Values estimated by a neural network (not simulated directly)

B4Cr3NiPt8 (Cmcm, No. 63) by ML-r2SCAN => permittivity at 633 nm (ε2) 24